ML-HSE06 + SOC predicts that InAs0.1875P0.8125/Zn0.9375Mg0.0625S0.3125Se0.6875 on InP(001) (remark: this method failed a lab check) has a conduction-band offset (Zn<sub>0.9375</sub>Mg<sub>0.0625</sub>S<sub>0.3125</sub>Se<sub>0.6875</sub> minus InAs<sub>0.1875</sub>P<sub>0.8125</sub>) of 0.4 eV.
ML-DFT (r2SCAN) predicts that Co2 Se4 Zn1 [Fd-3m] has an ε<sub>inf</sub> of 15.